Machine-learning estimates, not calculations

monoclinic hafnium dioxide [P2₁/c], vanadium interstitial defect paired with a P substitutional on O / ML-predicted HSE06 hybrid DFT (remark: shallow levels aren't counted) / transition level above valence band (+6/+4): 1.69 eV
4H-SiC [P63mc], Ga on C's site next to interstitial N / ML-predicted HSE06 (remark: shallow levels aren't counted) / +2/+1 transition level relative to the CBM (downward): 2.54 eV